Machine-learning estimates (not calculations).

ML-r2SCAN+rVV10 with HSE06 band edges run on Cu2BeGeTe3S (No. 8), Mn atom occupying a Be lattice site, in the growth that favours it most (remark: further charges may be stable) finished: energy of defect formation with the Fermi level at the gap centre = 0.1 eV
ML-r2SCAN with hybrid band edges run on Ge0.7Si0.3O2 on top of single-layer MoSe2 (remark: a learned potential made the glass; this method failed a lab check) finished: conduction band offset (CBO, Ge0.7Si0.3O2 relative to MoSe2) = 0.9 eV
ML-r2SCAN+rVV10 run on cubic KCl(100)/cubic YN(100) junction (remark: this method failed a lab check) finished: interface separation energy = 0.3 J m⁻²
ML-r2SCAN+rVV10 run on RbAg2YCl6 (R3), (11-20) surface, from the bulk band edges finished: IP = 6.6 eV
ML-hybrid DFT (HSE06) run on Si3P4 (No. 215), C atom occupying a P lattice site (remark: further charges may be stable) finished: (0/-) defect level above the top of the valence band = 0.4 eV
ML-DFT (r2SCAN) run on TbZr2N3 (P-3m1) finished: resistivity ρ at 300 K = 17 uOhm cm
ML-r2SCAN with hybrid band edges run on Si0.8Pr0.2O1.9 on top of single-layer WS2 (remark: a learned potential made the glass; this method failed a lab check; 4f levels left out) finished: conduction band offset (CBO, Si0.8Pr0.2O1.9 relative to WS2) = 2.5 eV
ML-hybrid DFT (HSE06) run on CaGa2O(BO3)2 (No. 167), Co atom occupying a Ca lattice site (remark: further charges may be stable) finished: (0/-) defect level above the top of the valence band = 4.9 eV
ML-DFT (r2SCAN) run on Pb2MgSi2O7 (No. 70) finished: high-frequency dielectric constant ε∞ = 3.8
ML-r2SCAN+rVV10 run on Zn4La5Sr(01-12) surface (No. 156) finished: work function Φ = 3.0 eV
ML-hybrid DFT (HSE06) run on melt-quenched amorphous Sc–Y–La–O–N (23.1 at.% Sc, 10.9 at.% Y, 9.6 at.% La, 38.3 at.% O and 18 at.% N) (remark: a learned potential made the glass) finished: estimated Eg including tail states = 3.4 eV
ML-DFT (r2SCAN) run on Al2O3 with a ZrPb overlayer (remark: a learned potential made the glass; this method failed a lab check) finished: WF_eff = 4.1 eV
ML-r2SCAN+U run on BaHf12Al2Cd3Ir2 (No. 1) finished: elastic shear modulus = 43 GPa
ML-DFT (r2SCAN) run on ZrAlSe (No. 164) finished: intraband plasma frequency = 2.5 eV
ML-DFT (r2SCAN) run on Cd5O4(OH)2 (No. 164) finished: high-frequency dielectric constant ε∞ = 4.9
ML-r2SCAN+rVV10 with HSE06 band edges run on face-centered cubic Au(111) deposited on rhombohedral KNdS2(10-14) (remark: this method failed a lab check; 4f levels left out) finished: electron Schottky barrier = 1.2 eV
ML-r2SCAN+rVV10 run on amorphous Si62Mg20B18 oxynitride with 5% N (remark: a learned potential made the glass) finished: elastic modulus = 71 GPa
ML-DFT (r2SCAN) run on Cu2ZnAlS4 (No. 121) finished: elastic shear modulus = 29 GPa
ML-DFT (r2SCAN) run on Ag3Pd on amorphous HfO2 (remark: a learned potential made the glass; this method failed a lab check) finished: WF_eff = 4.3 eV
ML-HSE06+D3 run on In2Ag4Sn2AsSe11 (No. 160) finished: estimated energy band gap = 0.0 eV
an ML model of a learned potential run on melt-quenched amorphous SiS (atomic ratio Si:S = 27:73) finished: ρ_mass = 1.8 g/cc
ML-r2SCAN+rVV10 run on Sr2Al4BiAs7 (No. 1) finished: average linear thermal expansion coefficient at 300 K = 9 ppm/°C
ML-r2SCAN+rVV10 with HSE06 band edges run on Fm-3m LiBr(100) on Pmmn CrSBr(001) finished: band offset VBM(LiBr) − VBM(CrSBr) = 0.0 eV
ML-DFT (r2SCAN) run on CaTi2S4 (No. 12) finished: K0 = 63 GPa
ML-r2SCAN+U+rVV10 run on Rb2Cu2CrCl6 (No. 12) finished: hole effective mass = 6 mₑ
ML-DFT (r2SCAN) run on Ac5Cu4AgPd2S12 (No. 63) (remark: without LO-TO splitting) finished: highest Γ-point phonon frequency = 366 cm⁻¹
ML-r2SCAN+rVV10 run on Mg(NH3)2I2(031) surface (No. 74) finished: surface energy σ = 0.2 J m⁻²
ML-DFT (r2SCAN) run on MgCd2BeAs4 (I212121) finished: isotope-pure κph at T = 300 K, averaged over directions (BTE, r2SCAN) = 3.1 W/(m·K)
ML-r2SCAN+rVV10 with HSE06 band edges run on single-layer α-In2Se3 (octahedral In down) in contact with TaS2 (remark: this method failed a lab check) finished: electron Schottky barrier = 0.6 eV
ML-r2SCAN+U run on Ca2CoNbO6(111) surface (No. 225), from the bulk band edges finished: IP = 5.2 eV
ML-DFT (r2SCAN) run on TiIr/CdZnTe2(110) Schottky junction finished: interface energy = 0.9 J m⁻²
ML-r2SCAN with HSE06's shift run on amorphous Al54Hf28Co18 oxynitride with 34% N (remark: a learned potential made the glass; this method failed a lab check) finished: estimated optical band gap Eg from the Tauc plot = 3.7 eV